Q: What does ML-DFT-r2SCAN give for Y6Co2Sb3Pd28 (Fddd)?
A: The plasma frequency is 2.5 eV.